Surrogate-model predictions

{"formula": "Al(111) in contact with TiN(001)", "xc": "ML-r2SCAN+rVV10", "remark": "this method has passed no lab check, and failed one on pairs that react", "work of separation [J/m²]": 1.32}
{"formula": "Ti6O(0001) on an Al(111) substrate", "xc": "ML-r2SCAN+rVV10", "work of separation [J/m²]": 3.66}
{"formula": "Pd4Se(100) on an Ag(111) substrate", "xc": "ML-r2SCAN+rVV10", "work of separation [J/m²]": 2.94}
{"formula": "BaS3(100) on an AuBr(001) substrate", "xc": "ML-r2SCAN+rVV10", "work of separation [J/m²]": 0.25}
{"formula": "Na(100) on a KCl(100) substrate", "xc": "ML-r2SCAN+rVV10", "remark": "this method failed a lab check: work of separation", "work of separation [J/m²]": 0.11}
{"formula": "TaNi3(010) on a RbHoSe2(10-14) substrate", "xc": "ML-r2SCAN+rVV10", "remark": "this method failed a lab check: work of separation", "work of separation [J/m²]": 1.79}
{"formula": "Ga(010) on ThO2(111) (fluorite structure)", "xc": "ML-r2SCAN+rVV10", "remark": "this method failed a lab check: a work of adhesion's change between two substrates", "work of separation [J/m²]": 0.76}
{"formula": "Ag2O(110) on a CoF2(110) substrate", "xc": "ML-r2SCAN+rVV10", "work of separation [J/m²]": 0.96}